Machine-learning estimates, not calculations

| compound | functional | remark | result |
|---|---|---|---|
| Pm-3m SrTiO3(110) on Pm-3m KZnF3(100) | surrogate r2SCAN+rVV10 | - | work of separation (WoS) 1.1 J/m² |
| nickel subsulfide (10-11) grown on NbRh3(110) | surrogate r2SCAN+rVV10 | - | work of separation (WoS) 2.8 J/m² |
| V3Ge(110) grown on PdCoO2(0001) | surrogate r2SCAN+rVV10 | - | work of separation (WoS) 5.7 J/m² |
| nickel(II) sulfide (11-20) grown on antimony trisulfide (100) | surrogate r2SCAN+rVV10 | this method failed a lab check: work of separation | work of separation (WoS) 0.4 J/m² |
| Zr3Si(100) grown on cesium sulfide (100) | surrogate r2SCAN+rVV10 | this method failed a lab check: work of separation | work of separation (WoS) 0.9 J/m² |
| lanthanum(001) coating on La-ended lanthanum oxyorthosilicate (010) | surrogate r2SCAN+rVV10 | this method failed a lab check: a work of adhesion's change between two substrates | interfacial cleavage energy 1.3 J/m² |
| MgAg(100) grown on V3Ge(110) | surrogate r2SCAN+rVV10 | - | work of separation (WoS) 2.8 J/m² |
| lead(001) coating on vanadium monoboride (111) | surrogate r2SCAN+rVV10 | this method has passed no lab check, and failed one on pairs that react | interfacial cleavage energy 1.7 J/m² |
| trimolybdenum silicide (110) grown on rubidium selenide (111) | surrogate r2SCAN+rVV10 | this method failed a lab check: work of separation | work of separation (WoS) 1 J/m² |
| P4/mmm NbIr(100) on I4/mmm In(101) | surrogate r2SCAN+rVV10 | - | work of separation (WoS) 3.4 J/m² |
| rhodium(001) coating on baddeleyite-structured zirconia(−111) | surrogate r2SCAN+rVV10 | this method failed a lab check: a work of adhesion's change between two substrates | interfacial cleavage energy 1.6 J/m² |
| cubic boron nitride (110) grown on tellurium(10-10) | surrogate r2SCAN+rVV10 | - | work of separation (WoS) 0.3 J/m² |
| thorium monotelluride (110) grown on calcium zirconate (010) | surrogate r2SCAN+rVV10 | this method failed a lab check: work of separation | work of separation (WoS) 1.6 J/m² |
| Fm-3m Rh(110) on Fm-3m Ca(100) | surrogate r2SCAN+rVV10 | - | work of separation (WoS) 3.4 J/m² |
| ditantalum silicide (101) grown on calcium sulfide (100) | surrogate r2SCAN+rVV10 | this method failed a lab check: work of separation | work of separation (WoS) 1.3 J/m² |
| LaRu2(110) grown on tungsten carbide (10-10) | surrogate r2SCAN+rVV10 | - | work of separation (WoS) 4.4 J/m² |
| Pm-3m MgPd(100) on I4/mmm NbPd3(001) | surrogate r2SCAN+rVV10 | - | work of separation (WoS) 3.8 J/m² |
| silver aluminum telluride (103) grown on InGaO3(0001) | surrogate r2SCAN+rVV10 | - | work of separation (WoS) 1.3 J/m² |
| LuMg(100) grown on beryllium(0001) | surrogate r2SCAN+rVV10 | - | work of separation (WoS) 3 J/m² |
| pentaniobium trisilicide (110) grown on tantalum nitride (10-10) (P-62m) | surrogate r2SCAN+rVV10 | - | work of separation (WoS) 4.3 J/m² |
| P6/mmm ScB2(0001) on C2/m Nb6C5(11-1) | surrogate r2SCAN+rVV10 | - | work of separation (WoS) 4.6 J/m² |
| LaGa2(10-12) grown on CoPt(001) | surrogate r2SCAN+rVV10 | - | work of separation (WoS) 3.2 J/m² |
| titanium disilicide (010) (Cmcm) grown on potassium auride oxide (100) | surrogate r2SCAN+rVV10 | this method failed a lab check: work of separation | work of separation (WoS) 1 J/m² |
| Ccce AuSn4(110) on Pm-3m PrMg(110) | surrogate r2SCAN+rVV10 | - | work of separation (WoS) 2 J/m² |
| BaPd(010) grown on palladium sulfide (110) | surrogate r2SCAN+rVV10 | this method failed a lab check: work of separation | work of separation (WoS) 2 J/m² |
| zirconium dodecaboride (100) grown on Ca3Ti2O7(110) | surrogate r2SCAN+rVV10 | this method failed a lab check: work of separation | work of separation (WoS) 1.6 J/m² |
| Hf5Si3(0001) grown on Zr5Si3(0001) | surrogate r2SCAN+rVV10 | - | work of separation (WoS) 4.6 J/m² |
| calcium(111) coating on titanium carbide (110) | surrogate r2SCAN+rVV10 | this method has passed no lab check, and failed one on pairs that react | interfacial cleavage energy 3 J/m² |
| CaAg(010) grown on titanium nitride (100) | surrogate r2SCAN+rVV10 | - | work of separation (WoS) 1.1 J/m² |
| magnesium titanate (01-12) grown on lanthanum nitride (100) | surrogate r2SCAN+rVV10 | - | work of separation (WoS) 2.7 J/m² |
| R-3m Bi2Se3(0001) on Pnma SnS(100) | surrogate r2SCAN+rVV10 | - | work of separation (WoS) 0.3 J/m² |
| P63/mcm Zr5Si3(10-10) on Pm-3m SmRh(110) | surrogate r2SCAN+rVV10 | - | work of separation (WoS) 3.1 J/m² |